- Mg3Nb/a-HfSiO4: ML-DFT (r2SCAN) (remark: a learned potential made the glass; this method failed a lab check) effective work function 3.68 eV